Surrogate-model predictions

With ML-predicted r²SCAN+rVV10, we obtain for Ce(111) on GeO2(100) (rutile structure) (remark: this method failed a lab check: a work of adhesion's change between two substrates) an interfacial work of separation of 4.07 J m-2. With ML-predicted r²SCAN+rVV10, we obtain for monoclinic Cu2SiSe3(010) on trigonal Mg3Nb6O11(11-20) an interfacial work of separation of 1.17 J m-2. With ML-predicted r²SCAN+rVV10, we obtain for Pnma YAlO3(100) on P21/m HfSe3(10-1) an interfacial work of separation of 0.99 J m-2. With ML-predicted r²SCAN+rVV10, we obtain for cubic Laves phase NdPt2(110) on tetragonal MnF2(100) (remark: this method failed a lab check: work of separation) an interfacial work of separation of 1.73 J m-2.